{"formula": "Cu2P7", "sg": "C2/m", "case": "Si_P", "xc": "an ML model of the study of a defect (r2SCAN, against HSE06's band edges)", "remark": "further charges may be stable", "ΔE_f of the defect at midgap under optimal growth conditions for its formation [eV]": 0.61}
{"formula": "Hf3Al2O", "sg": "P4132", "xc": "ML-r2SCAN, quasi-harmonic to first order", "r²SCAN orientation-averaged coefficient of linear thermal expansion at 300 K [ppm/K]": 8.2}
{"formula": "Zr2FeRh", "sg": "P63/mmc", "case": "(10-12) surface", "xc": "ML-r²SCAN", "workfunction [eV]": 3.63}
{"formula": "Nb3Ir4Ge2Si2", "sg": "Immm", "xc": "ML-r²SCAN", "intraband plasma frequency [eV]": 2.81}
{"formula": "Si0.94Zr0.06OxNy glass (N/(N+O) = 0.5)", "xc": "ML-r2SCAN+rVV10", "remark": "a learned potential made the glass", "Young's modulus [GPa]": 160}
{"formula": "Li7MgPb7Br7F16", "sg": "P21/m", "xc": "ML-r²SCAN", "electron effective mass m* [m_e]": 0.76}
{"formula": "La2O3/Ga2O3-doped TiO2 glass (10.5 mol% La2O3 and 6.4 mol% Ga2O3)", "xc": "ML-r²SCAN", "remark": "a learned potential made the glass", "ε_s": 27.0}
{"formula": "Sr3Sc4O9", "sg": "R-3", "case": "(01-12)-oriented surface", "xc": "ML-r2SCAN+rVV10", "specific surface energy [J m⁻²]": 1.22}
{"formula": "Sr4Gd4NiP2O16", "sg": "Pnma", "xc": "ML-r2SCAN, quasi-harmonic to first order", "r²SCAN orientation-averaged coefficient of linear thermal expansion at 300 K [ppm/K]": 9.7}
{"formula": "orthorhombic Na3AgO2 (001) with a cubic rhodium silicide (111) overlayer", "xc": "ML-r2SCAN+rVV10 with HSE06 band edges", "remark": "this method failed a lab check", "n-type SBH [eV]": 0.78}
{"formula": "triarsenic acid", "sg": "P-1", "xc": "ML-r2SCAN+rVV10", "shear modulus G [GPa]": 21.8}
{"formula": "tetraberyllium boride/SiGe (110) stack", "xc": "ML-r2SCAN with HSE06 band edges", "remark": "this method failed a lab check", "n-type SBH [eV]": 0.53}
{"formula": "ZnInGaS4", "sg": "P42/m", "xc": "ML-r2SCANh", "remark": "without LO-TO splitting", "maximum zone-center phonon frequency (no LO-TO splitting) [cm^-1]": 390}
{"formula": "zinc telluride/InP0.3125As0.6875 heterojunction grown on GaSb(110)", "xc": "ML-HSE06+SOC", "remark": "this method failed a lab check", "conduction band step from ZnTe to InAs0.6875P0.3125 [eV]": -1.51}
{"formula": "Nb4N5 on InAlAs2(001)", "xc": "ML-r²SCAN", "interfacial energy [J m⁻²]": 1.44}
{"formula": "Zr6AuZn", "sg": "Pm-3", "xc": "ML-r²SCAN", "formation energy [eV/atom]": -0.24}
{"formula": "AgTaO3/SrSn0.5Ge0.5O3 on Ba0.5Ca0.5TiO3(001)", "xc": "an ML model of a dielectric-dependent hybrid+SOC", "remark": "this method failed a lab check", "valence band step from SrSn0.5Ge0.5O3 to AgTaO3 [eV]": 0.92}
{"formula": "La3Mg6MoP8", "sg": "R3m", "case": "(11-20)-oriented surface", "xc": "ML-RPBE", "DFT-RPBE adsorption energy E_ads of H [eV]": -0.36}
{"formula": "MgNi4O6", "sg": "Cmcm", "case": "(1 3 0)-oriented surface", "xc": "ML-r²SCAN", "workfunction [eV]": 4.67}
{"formula": "cobalt aluminide/β-Ga2O3 (001) stack", "xc": "ML-r²SCAN", "interfacial energy [J m⁻²]": -0.79}
{"formula": "Cu2AuV3S6", "sg": "P-62m", "xc": "ML-HSE", "predicted bandgap energy [eV]": 0.32}
{"formula": "Zr-terminated calcium zirconate (010) (orthorhombic perovskite type) covered by CuPd (110)", "xc": "ML-r2SCAN+rVV10 with HSE06 band edges", "n-type SBH [eV]": 2.66}
{"formula": "Se35Ge33Te29Sb3 glass", "xc": "an ML model of a learned potential", "specific mass [g/cm3]": 4.78}
{"formula": "NaCl-type thulium nitride (100)/cubic cadmium sulfide (100) interface", "xc": "ML-r2SCAN+rVV10 with HSE06 band edges", "remark": "4f levels left out", "valence band step from CdS to TmN [eV]": 1.24}
{"formula": "BaAg2InSn", "sg": "Imm2", "xc": "ML-GGA-PBEsol", "compression modulus [GPa]": 53}
{"formula": "β-Al0.25In0.25Ga1.5O3/β-Al0.75In0.5Ga0.75O3 heterojunction grown on β-Al0.5Ga1.5O3(001)", "xc": "an ML model of a dielectric-dependent hybrid+SOC", "remark": "this method failed a lab check", "valence band step from β-Al0.75In0.5Ga0.75O3 to β-Al0.25In0.25Ga1.5O3 [eV]": -0.12}
{"formula": "Ca2Tm3Al9Si2O24", "sg": "P-1", "case": "at 300 K", "xc": "ML-r²SCAN", "κ_lat without phonon-isotope scattering [W m-1 K-1]": 2.92}
{"formula": "GaAs0.75P0.25/Al0.5625Ga0.4375As0.4375P0.5625 on Ge(001)", "xc": "ML-HSE06+SOC", "remark": "this method failed a lab check", "conduction band step from GaAs0.75P0.25 to Al0.5625Ga0.4375As0.4375P0.5625 [eV]": -0.10}
{"formula": "K3Ac2V3O12", "sg": "C2/c", "xc": "ML-r²SCAN", "formation energy [eV/atom]": -2.96}
{"formula": "Ba3ScBi3", "sg": "C2/m", "case": "Sn_Ba", "xc": "ML-DD-RSH-CAM", "remark": "further charges may be stable", "trap level E_t − E_v (0/+) [eV]": 0.39}
{"formula": "Mg7Sn2Sb2", "sg": "Fd-3m", "xc": "ML-HSE", "predicted bandgap energy [eV]": 0.48}
{"formula": "amorphous Si3N4 on SiGe3", "xc": "ML-r2SCAN with hybrid band edges", "remark": "a learned potential made the glass; this method failed a lab check", "conduction band step from SiGe3 to Si3N4 [eV]": 2.17}